formula  symmetry  functional  remark  result
CaNiO$_{2}$  No. 19  ML-r2SCAN  -  bulk modulus 133 GPa
BaO$_{9}$SiZr$_{3}$  No. 188  ML-r2SCAN  -  effective mass (holes) 4.7 m_0
non-crystalline La$_{2}$O$_{3}$-doped In$_{2}$O$_{3}$ (13 mol% La$_{2}$O$_{3}$)  -  ML-r²SCAN+rVV10  a learned potential made the glass  volumetric mass density 6.77 g cm⁻³
(20-1)-oriented Ga$_{4}$O$_{8}$Ta surface  No. 12  ML-RPBE  -  E$_{ads}$(O) from RPBE 0.09 eV